Q: What does ML-r2SCAN+rVV10 with HSE06 band edges give for a Ni₂Si (001) contact to SnS (100) (remark: this method failed a lab check)?
A: The electron barrier height is 0.48 eV.

Task: estimate the ML-r2SCAN+rVV10 with HSE06 band edges result for a Co₂AlSi₂ (0001) contact to WS₂ (0001) (remark: this method failed a lab check).
Answer: electron barrier height 0.89 eV

Q: What does ML-r2SCAN+rVV10 with HSE06 band edges give for a PrH₂ (111) contact to Cu₂CdSnS₄ (001) (remark: this method failed a lab check; 4f levels left out)?
A: The electron barrier height is 0.25 eV.

Task: estimate the ML-r2SCAN+rVV10 with HSE06 band edges result for a RuO₂ (100) contact to BPO₄ (100) (remark: this method failed a lab check).
Answer: electron barrier height 5.14 eV

Task: estimate the ML-r2SCAN+rVV10 with HSE06 band edges result for a NbRu (101) contact to AgLaOS (102) (remark: this method failed a lab check).
Answer: electron barrier height 0.47 eV

Q: What does ML-r2SCAN+rVV10 with HSE06 band edges give for a HoRh (111) contact to CdTe (110) (remark: this method failed a lab check; 4f levels left out)?
A: The electron barrier height is 0.14 eV.

Q: What does ML-r2SCAN+rVV10 with HSE06 band edges give for a MoP (0001) contact to V₂MoO₈ (010) (remark: this method failed a lab check)?
A: The electron barrier height is -0.18 eV.

Q: What does ML-r2SCAN+rVV10 with HSE06 band edges give for a TmIn₃ (110) contact to Sr₂Ge (001) (remark: this method failed a lab check; 4f levels left out)?
A: The electron barrier height is 0.40 eV.

Q: What does ML-r2SCAN+rVV10 with HSE06 band edges give for a TbMg (100) contact to SrMoO₄ (001) (remark: this method failed a lab check; 4f levels left out)?
A: The electron barrier height is 0.44 eV.

Q: What does ML-r2SCAN+rVV10 with HSE06 band edges give for P42/mnm IrO2(100) on R-3m BaTiF6(11-20) (remark: this method failed a lab check)?
A: The electron barrier height is 1.23 eV.

Task: estimate the ML-r2SCAN+rVV10 with HSE06 band edges result for P63/mmc Zr(10-10) on P-1 B4Sn3O12(001) (remark: this method failed a lab check).
Answer: electron barrier height 0.42 eV

Q: What does ML-r2SCAN+rVV10 with HSE06 band edges give for a PtAl (111) contact to NiF₂ (100) (remark: this method failed a lab check)?
A: The electron barrier height is 2.50 eV.